Surrogate-model predictions

Crystal, Method, Work of separation [J m-2]
Y6WO12(11-20) on a rhombohedral MoS2(0001) substrate, estimated r²SCAN+rVV10, 0.4